monoclinic Cu₂MnSnO₃Se in Cm, monoclinic | ML-r²SCAN+rVV10 shifted to the HSE06 gap | direct absorption at 589 nm 9.9 per μm
La2SrRh4As3 in P-4m2 | ML-r²SCAN | cohesive energy 4.99 eV/atom
tetragonal Ti₂SbH₂ in I4/mmm, tetragonal | ML-r²SCAN | reflectance (550 nm) 46.5 %
SnCuNi in Cmcm | ML-r²SCAN | cohesive energy 3.95 eV/atom